Q: What does ML-r2SCAN meta-GGA give for the Au<sub>4</sub>Ag<sub>3</sub>Ga<sub>5</sub> (001) surface (P-4m2)?
A: The surface energy σ is 0.78 J/m^2.

Task: estimate the ML-r2SCAN meta-GGA result for the GeBrCl (11-20) surface (P3m1).
Answer: surface energy σ 0.08 J/m^2

Q: What does ML-r2SCAN meta-GGA give for the Ir<sub>2</sub>MoTa<sub>3</sub> (01-17) surface (P-3m1)?
A: The surface energy σ is 2.86 J/m^2.

Q: What does ML-r2SCAN meta-GGA give for the Hg<sub>5</sub>K<sub>16</sub>Se<sub>8</sub> (103) surface (P4/mmm)?
A: The surface energy σ is 0.24 J/m^2.